Estimated by a model fitted to DFT

Within surrogate r2SCAN+rVV10, tungsten trioxide (001) with a Rb2PtC2 (10-10) overlayer is found to have a W_sep of 0.8 J m⁻².

a film of niobium (110) on nickel monosilicide (011) was studied in surrogate r2SCAN+rVV10 (remark: this method has passed no lab check, and failed one on pairs that react), where its W_sep equals 3.8 J m⁻².

Within surrogate r2SCAN+rVV10, a film of strontium (001) on Si-ended titanium silicon carbide (0001) (remark: this method has passed no lab check, and failed one on pairs that react) is found to have a W_sep of 2.2 J m⁻².

P63/mmc BN(0001) on Fm-3m CsF(100) was studied in surrogate r2SCAN+rVV10, where its W_sep equals 0.2 J m⁻².

Within surrogate r2SCAN+rVV10, CZTS (100) with a neodymium aluminate (01-12) overlayer is found to have a W_sep of 1.1 J m⁻².

Within surrogate r2SCAN+rVV10, titanium dioxide (101) [I4_1/amd] with a Hf5Te4 (100) overlayer (remark: this method failed a lab check: work of separation) is found to have a W_sep of 1.1 J m⁻².

cadmium oxide (100) with a rhombohedral barium titanate (11-20) overlayer was studied in surrogate r2SCAN+rVV10, where its W_sep equals 0.9 J m⁻².

Within surrogate r2SCAN+rVV10, zinc metasilicate (110) with a dihafnium sulfide (10-12) overlayer (remark: this method failed a lab check: work of separation) is found to have a W_sep of 2.3 J m⁻².